Surrogate-model predictions for real and hypothetical materials (not first-principles results)

We ran ML-PBEsol on TaW$_4$Ir$_5$ (P4/mmm, No. 123) and found that its shear modulus is 190 GPa. When H14C14SN2O4 (Cmcm) is calculated with ML-r2SCAN+rVV10, the shear modulus is 5.9 GPa. When C$_{16}$H$_{18}$RuS$_2$ (P-1, No. 2) is calculated with ML-r2SCAN+rVV10, the shear modulus is 6.2 GPa. When Hf$_{15}$Ti$_5$Ge$_{12}$ (P2$_1$3, No. 198) is calculated with ML-r2SCAN, the shear modulus is 82 GPa. We ran ML-r2SCAN on Be$_2$Ge (Fm-3m, No. 225) and found that its shear modulus is 61 GPa. We ran ML-r2SCAN on Ta$_{11}$Mn$_4$ (P4$_2$/mnm, No. 136) and found that its shear modulus is 99 GPa. When BiAs$_3$Se$_6$ (P-1, No. 2) is calculated with ML-r2SCAN+rVV10, the shear modulus is 9.9 GPa. When Y2CaRh4Ge3 (P-4m2) is calculated with ML-r2SCAN, the shear modulus is 34.2 GPa.